Surrogate-model predictions

The Be_In-Zr_In complex in c-indium(III) oxide was studied in ML-HSE06, where its binding energy (positive if they attract) (between neutral defects) equals 1.99 eV. The In_Ti-Zr_Ti complex in rutile titania [#136] was studied in ML-HSE06, where its binding energy (positive if they attract) (In_Ti(-1) + Zr_Ti(0) → In_Ti–Zr_Ti(-1)) equals -0.08 eV.